A fitted model's guesses for known or invented materials:

[ML-DFT (r2SCAN)] GaAuSr2 in P21/m, #11: energy of formation = -0.61 eV per atom
[ML-r²SCAN+rVV10] Pd2Ba8As in P-1, #2: energy of formation = -0.47 eV per atom
[ML-RPBE] Pt3Ni(001) surface in Pmmm, #47: adsorption energy of Cl by RPBE = -0.51 eV
[ML-DFT (r2SCAN)] La2AlWN5 in P-1, (001) surface, from the bulk band edges: ionization potential = 4.70 eV
[ML-DFT (r2SCAN)] AgCu4Pd4 in P-1, #2: energy of formation = -0.08 eV per atom
[ML-DFT (r2SCAN)] V2CaLi2SrO8 in I-4, #82: electronic permittivity by r2SCAN = 3.46
[ML-r²SCAN with HSE06 band edges] TiCu on a GaN(10-10) substrate (remark: this method failed a lab check): electron barrier = 0.57 eV
[ML-r²SCAN+U] Mn4Si4O13 in P1, #1: predicted band gap = 1.03 eV
[ML-DFT (r2SCAN)] C3H6BiI2NS2 in C2/c, at 300 K: isotopically pure lattice thermal conductivity = 0.76 W/(m K)
[ML-DFT (r2SCAN)] Er5Au4Ga in P4/mmm: energy of formation = -0.88 eV per atom
[ML-r²SCAN+rVV10, quasi-harmonic to first order] BeEuSe2 in I213, #199: mean linear thermal expansion at 300 K by r2SCAN = 14.2 10⁻⁶/K
[ML-DFT (r2SCAN)] Sn2Ir2Ba(101) surface in Imma, #74: surface energy = 0.90 J/m²